# Output of a DFT surrogate for possibly hypothetical materials (not simulated directly)

crystal, space group, functional, E_coh [eV atom⁻¹]
Cr10N9, Amm2, ML-r2SCAN, 4.77